Surrogate-model predictions for materials that may not exist (not first-principles results):

With ML-r2SCAN+D3, we obtain for a-Ge42Se40O18 (at.%) (remark: a learned potential made the glass) a predicted band gap excluding tail states of 1.81 eV.
With ML-r2SCAN, we obtain for a dilute Bi solute in Re [P63/mmc] a solution enthalpy referenced to the pure solute element of 3.45 eV.
With ML-r2SCAN with HSE06 band edges, we obtain for O vacancy in NaSr4(BO3)3 [Ama2] (remark: further charges may be stable) an acceptor level (-1/0) above E_v of 5.75 eV.
Calculations on La2SnO4 [P3_1, trigonal] with ML-r2SCAN yield a predicted E_g of 2.39 eV.
With ML-r2SCAN+U, we obtain for Na3FeSe2O9 [C2/m, monoclinic] an enthalpy of formation of -1.42 eV atom⁻¹.
Calculations on the (012) surface of Na13Si2 [P-1, triclinic] with ML-r2SCAN yield a surface energy of 0.25 J m⁻².
With ML-r2SCAN with HSE06's shift, we obtain for a-(SiO2)0.817(Bi2O3)0.183 (remark: a learned potential made the glass; this method failed a lab check) a predicted optical band gap E_g from the Tauc plot of 4.52 eV.
Calculations on U(PO4)F [Pnma] with ML-r2SCAN+U yield an average electron effective mass of 10.9 m_0.
Calculations on ML PbI2 contacted by RuO2(110) with ML-r2SCAN+rVV10 with HSE06 band edges (remark: this method failed a lab check) yield an electron barrier height of 1.17 eV.
Calculations on WRh5La4 [R-3m, rhombohedral] with ML-r2SCAN yield a bulk modulus of 112 GPa.
With ML-r2SCAN, we obtain for the (110) surface of Tl2Al2OSe3 [P-1, triclinic] a surface energy of 0.13 J m⁻².
Calculations on Pb4As2O9 [Pbam, orthorhombic] with ML-r2SCAN yield a predicted E_g of 3.02 eV.
Calculations on Cs2PtGe2 [P-1, triclinic] with ML-r2SCAN+rVV10 yield an enthalpy of formation of -0.38 eV atom⁻¹.
Calculations on P-4m2 InGaP2(001) [zincblende (100)] on P42/mnm TiO2(101), fit 2 with ML-r2SCAN+rVV10 with HSE06 band edges yield a valence band step from TiO2 to InGaP2 of 2.52 eV.
Calculations on Li2Ge2Se [Pn-3m, cubic] with ML-r2SCAN yield a bulk modulus of 46.9 GPa.
With an ML model of a dielectric-dependent hybrid+SOC, we obtain for the β-Al0.75In0.25GaO3/β-Al0.25In0.5Ga1.25O3 heterojunction grown on β-In0.5Ga1.5O3(010) (remark: this method failed a lab check) a valence band step from β-Al0.25In0.5Ga1.25O3 to β-Al0.75In0.25GaO3 of -0.06 eV.
With ML-r2SCAN, we obtain for Ni3Ga on GaAs(100) an interface energy of 1.02 J m⁻².
With ML-r2SCAN, we obtain for LaInOSe2 [C2/m, monoclinic] (remark: without LO-TO splitting) an ω_max(Γ) of 482 cm-1.
With ML-r2SCAN+U+rVV10, we obtain for the (010) surface of CoIBr [Cc, monoclinic] a surface energy of 0.25 J m⁻².
Calculations on Hf3Ti10Ga8Sb9 [Pm, monoclinic] with ML-r2SCAN+rVV10 yield an average linear thermal expansivity at T = 300 K of 10.4 10⁻⁶/K.
Calculations on Nb2Pd9Sc [P4/mmm, tetragonal] with ML-r2SCAN yield an enthalpy of formation of -0.53 eV atom⁻¹.
With ML-HSE06, we obtain for La3Mg9Cu24BIr2 [R3m, rhombohedral] a predicted E_g of 0.00 eV.
With an ML model of a learned potential, we obtain for a-La0.62Si0.38O1.495N0.13 a mass per unit volume of 5.14 g/cm3.
With ML-r2SCAN+rVV10, we obtain for Cs2YIn3I6Br3 [R3, rhombohedral] an average electron effective mass of 3.1 m_0.
Calculations on LaNdCr5O18 [P-1] with ML-HSE06 (remark: 4f levels left out) yield a predicted E_g of 3.74 eV.
Calculations on TlSnI3 [Cmcm] with ML-r2SCAN+rVV10 (remark: without LO-TO splitting) yield an ω_max(Γ) of 124 cm-1.
With ML-r2SCAN+rVV10, we obtain for a-Ge65Si11Te24 (at.%) (remark: a learned potential made the glass) a density (d) of 5.10 g/cm3.
Calculations on BaIn2(P2O7)2 [C2/c] with ML-r2SCAN+U and PBEsol+U yield a static ε_r of 8.4.
With ML-r2SCAN+rVV10, we obtain for ML HfS2 contacted by HfTe2 a W_ad (unrelaxed) of 0.22 J m⁻².
Calculations on the (103) surface of Er3Pt4Ge4 [Immm, orthorhombic] with ML-r2SCAN yield a vacuum work function of 4.01 eV.
Calculations on SrHf4MgMn4Ag2 [Immm, orthorhombic] with ML-r2SCAN yield a plasma frequency of 2.28 eV.
With ML-r2SCAN+rVV10, we obtain for a film of PtAl(110) on GaSb(110) (remark: this method failed a lab check) an ideal work of separation of 1.79 J m⁻².